Compound & Space group & Method & High-frequency dielectric constant \\
\hline
AgPSr & P63/mmc & ML-HSE06 hybrid DFT & 10 \\